# Values estimated by a neural network for materials that may not exist

ML-r²SCAN predicts that a neutral O vacancy in IrSb2O5 (Cc) (O-rich) has an energy of formation of 2.68 eV.
ML-r²SCAN gives a neutral missing Ti atom in TiNi2Pt (Cmcm) (Ti-rich) an energy of formation of 3.93 eV.
ML-r²SCAN gives a neutral missing O atom in K2Mg3Sc15C5O15 (Pm-3m) (O-rich) an energy of formation of 6.99 eV.
ML-r²SCAN gives a neutral missing N atom in ZrNb3N3 (Pm-3m) (N-rich) an energy of formation of 2.24 eV.
ML-r²SCAN gives a neutral missing Nb atom in Sc7Nb8 (P-1) (Nb-rich) an energy of formation of 1.73 eV.
ML-r²SCAN gives a neutral missing N atom in Na6WN4 (P4_2/nmc) (N-rich) an energy of formation of 2.77 eV.
ML-r²SCAN predicts that a neutral Ti vacancy in BaTi2In2 (Pmc21) (Ti-rich) has an energy of formation of 1.19 eV.
ML-r²SCAN predicts that a neutral missing O atom in Lu4Ti3O12 (Pc) (O-rich) has an energy of formation of 5.94 eV.
ML-r2SCAN+rVV10 gives a neutral missing Ba atom in BaAgBSe3 (C2/m) (Ba-rich) an energy of formation of 5.93 eV.
ML-r2SCAN+rVV10 gives a neutral missing Se atom in Ba2SrYSe4 (P2/m) (Se-rich) an energy of formation of 5.21 eV.
ML-r²SCAN gives a neutral missing O atom in Sc2Ir2O7 (Fd-3m) (O-rich) an energy of formation of 3.30 eV.
ML-r²SCAN predicts that a neutral missing N atom in CsAl35N36 (P3m1) (N-rich) has an energy of formation of 4.04 eV.